Rough figures, taken from calculations and perturbed at random

| Compound | System | Theory | (2+/-) level relative to the valence band maximum [eV] |
|---|---|---|---|
| baddeleyite-type HfO2 | N_{O} center | approximate HSE06 | 1.37 |